Machine-learning estimates, not calculations

* tetragonal Sr₂TiO₄(001) deposited on trigonal La₂O₂S(011̄1): ML-estimated r²SCAN+rVV10 work of separation (WoS) 1 J m⁻²
* Pm-3m YZn(110) on I41md TaAs(103): ML-estimated r²SCAN+rVV10 work of separation (WoS) 2.6 J m⁻²
* hexagonal Zr(101̄0) deposited on orthorhombic ZrPtGe(001): ML-estimated r²SCAN+rVV10 work of separation (WoS) 3.9 J m⁻²
* perovskite LaLuO₃(100) deposited on tetragonal KN₃(112): ML-estimated r²SCAN+rVV10 work of separation (WoS) 0.9 J m⁻²
* cubic AcH₂(111) deposited on trigonal SrMg₂Sb₂(0001): ML-estimated r²SCAN+rVV10 (remark: this method failed a lab check: work of separation) work of separation (WoS) 0.9 J m⁻²
* film of Cd(0001) on scheelite-structured CaWO₄(001): ML-estimated r²SCAN+rVV10 (remark: this method failed a lab check: a work of adhesion's change between two substrates) interfacial cleavage energy 0.4 J m⁻²
* Fd-3m Ge(111) on R-3m RbHoO2(0001): ML-estimated r²SCAN+rVV10 work of separation (WoS) 0.4 J m⁻²
* film of Ir(111) on CrB-structured NbB(111): ML-estimated r²SCAN+rVV10 (remark: this method has passed no lab check, and failed one on pairs that react) interfacial cleavage energy 5.2 J m⁻²